compound, space group, theory, Drude plasma frequency [eV]
Ca5V4GaFe10, No. 81, ML-r2SCAN, 2.0
Y2O4AuIn3, No. 115, ML-r2SCAN, 3.7
Pt7SnP2, No. 139, ML-r2SCAN, 4.1
Rh2RuSi, P4mm, ML-r2SCAN, 5.2
TmZn3, No. 62, ML-r2SCAN, 3.9
La3MgN, No. 65, ML-r2SCAN+rVV10, 2.8
TaAuW, C2/m, ML-r2SCAN, 4.6
PdIn5Al, No. 123, ML-r2SCAN, 7.3
Ca3NiIn, No. 194, ML-r2SCAN, 2.9
Mo2Ca3Ge4, No. 164, ML-r2SCAN, 2.3
Rh3Se, Fm-3m, ML-r2SCAN, 5.4
Sc4Rh5Cu, No. 127, ML-r2SCAN, 4.1